compound & symmetry & functional & conduction-band spin splitting Δ$_{c}$ [meV] \\
\hline
monoclinic Cs$_{2}$Rb$_{5}$Tl$_{3}$F$_{10}$ & P2$_{1}$/c & ML-r2SCAN + SOC & 0.0 \\
tetragonal H$_{2}$Np$_{2}$Ti$_{3}$O$_{10}$ & I4/mmm & ML-r2SCAN + SOC & 0.0 \\
rhombohedral Ba$_{3}$SbAs & R3m & ML-r2SCAN + SOC & 0.1 \\
triclinic LiCa$_{2}$Cl$_{5}$ & P$\bar{1}$ & ML-r2SCAN + SOC & 0.0 \\
Ba2NpTl6Se6S6 & R3 & ML-r2SCAN + SOC & 13.2 \\
monoclinic ordered Cs$_{1.5}$K$_{0.5}$HfO$_{3}$ & P2$_{1}$/m & ML-r2SCAN + SOC & 0.0 \\
monoclinic Rb$_{2}$CaZn$_{2}$O$_{4}$ & C2/m & ML-r2SCAN + SOC & 0.0 \\
Na3Sr6Tl3Hg5Br20 & Pc & ML-r2SCAN + SOC & 9.4 \\